Estimated by a model fitted to DFT

Crystal, Symmetry, System, Functional, Remark, Result
alpha-Al2O3, -, Sn occupying one Al site directly beside the C-on-Al substitution, estimated HSE06, -, binding energy (positive if they attract) (C_Al(-1) + Sn_Al(+1) → C_Al–Sn_Al(0)) 1.34 eV
Y3Al5O12, Ia-3d, "N in interstitial configuration [-3], garnet", surrogate HSE06, -, long-range migration barrier 1.48 eV
cubic BN, -, single C atom replacing N and the Cu interstitial side by side, ML-HSE06, -, pair binding energy for a Fermi level at the valence band's top 1.12 eV
α-quartz SiO2, -, complex of the Si vacancy and an interstitial vanadium atom, ML-predicted HSE06, -, "E_bind ((V_{Si}–vanadium_{i})^+1 formed from V_{Si}^0 + vanadium_{i}^+1, energy cost of separating the pair) 5.83 eV"
quartz-type GeO2, -, "complex of a Fe atom occupying a Ge site and an extra, interstitial F atom", surrogate HSE06, shallow levels aren't counted, thermodynamic 0/-1 level above the valence band 2.12 eV
C-type Sc2O3, -, indium substituting for scandium paired with nitrogen at an oxygen site, ML-predicted HSE06, shallow levels aren't counted, position of the +4/+2 level above the VBM 1.27 eV
silicon, -, F_i interstitial next to a Ni interstitial, estimated HSE06, -, binding energy (positive if they attract) (F_i(+1) + Ni_i(0) → F_i–Ni_i(+1)) 0.21 eV
wurtzite ZnO, -, Sr_Zn substitutional defect paired with Sn substituting for Zn at nearest-neighbour distance, ML-HSE06, -, binding energy with the Fermi level at the conduction band's bottom -0.03 eV